| Formula | Space group | Theory | Band gap E_g neglecting spin-orbit coupling (r2SCAN) [eV] |
|---|---|---|---|
| cesium lithium gallium phosphide (Cs2LiGaP2) | Ibam, orthorhombic | ML-r2SCAN | 1.6 |
| Rb3GeS3 | C2/m, monoclinic | ML-r2SCAN | 2.7 |